These calculated values have been blurred a little, so none is exact.

With exchange and correlation described by approximate r2SCAN meta-GGA, the segregation energy (from the interior of InP) for N replacing As or P at the interface of In₀.₅Ga₀.₅As grown on InP(001) (1.43×10¹⁴ per cm²) is 0.02 eV.
For a pair made of a vacancy on the S sublattice and the H interstitial (V_S–Hᵢ) in sphalerite (ZnS), the approximate r2SCAN meta-GGA transition level above valence band (+1/-1) is 1.84 eV.
[approximate r2SCAN meta-GGA] The upper bound on the migration barrier (in all three dimensions) for Niᵢ diffusion in rhombohedral LiTaO₃ (R3c, q=+2, unpaired electrons: 2) is about 2.23 eV.
For the hole barrier from the first layer into the second of the junction between Al₀.₇₅Ga₀.₂₅N and Al₀.₆₂₅Ga₀.₃₇₅N, coherently strained to (101̄0)-oriented AlN (remark: this method failed a lab check: barrier for holes), approximate HSE06 + SOC yields -0.1 eV.
For reference, the approximate r2SCAN meta-GGA lowest energy found relative to the nearest pair (charge 0, 4.81 Å apart) for Mg on Zr's site next to a vacancy of O in monoclinic ZrO2 (P21/c) is about 0.92 eV.
The approximate r²SCAN (Ansatz, relaxing) segregation energy per defect for a Σ = 5 (310) iridium grain boundary with silicon segregated to the tight substitutional site is about 0.3 eV.
In the approximate HSE06 + SOC description of the Ga_Si point defect with 4 Ti, 2 Ge and 2 Si neighbours in amorphous Ti₀.₃₃(Si,Ge)0.67 at its contact with the Si₀.₅Ge₀.₅ substrate (site 7 of sample 4), the segregation energy from the bulk is -0.50 eV.
Applied to Fᵢ diffusion in corundum Al₂O₃ (R3̄c, q=+1) (remark: At the highest saddle the closed shell isn't the lowest electronic state), approximate r2SCAN meta-GGA gives the migration barrier (within the (0 0 1) plane) as about 2.1 eV.
Next is B replacing Al, Ga or In at the interface of In₀.₅Al₀.₅P grown on (001) In₀.₅Ga₀.₅P (1.55×10¹⁴ per cm²), where approximate HSE06 hybrid DFT puts the segregation energy (from the interior of In0.5Ga0.5P) at about -0.01 eV.
What does approximate r2SCAN meta-GGA give for the metastable transition level above valence band (-1/-2) of a pair made of a N dopant on an O site and a N dopant on an O site (NO–NO) in hexagonal La₂O₃ (P3̄m1) (remark: a level of N_O–N_O may be missing)? 1.31 eV.
The approximate r²SCAN (VASP, relaxed) value of the segregation energy from the bulk for C in a void of the film (site 1, with 1 Ti as neighbours) at a contact of amorphous Ti0.50(Si,Ge)0.50 on Si0.5Ge0.5, wide sample 9 is 0.68 eV.
The approximate HSE06 hybrid DFT result for the binding energy (positive if they attract) (between neutral defects) of a pair made of a Cl dopant on a S site and a Re dopant on a W site (ClS–ReW) in 2H-WS₂ (remark: the donor level of Re_W is probably too deep) is 0.5 eV.
Applied to P-4m2 InGaSb2(001) [zincblende (100)] on I-4 ZnGa2Te4(001), approximate r²SCAN+rVV10 with HSE06 band edges gives the valence offset (film less substrate) as about 1.11 eV.
Applied to La on Zr's site next to Ta on Hf's site in HfZrO4 (Pc, an ordered alloy), approximate r2SCAN meta-GGA gives the transition level above valence band (+1/0) as -0.31 eV.
The segregation energy (from the interior of Si) that approximate r2SCAN meta-GGA assigns to the Br interstitial at the interface between Ge and the Si(111) substrate (1.95×10¹⁴ per cm²) (remark: another sort of site lies lower) is about -0.49 eV.
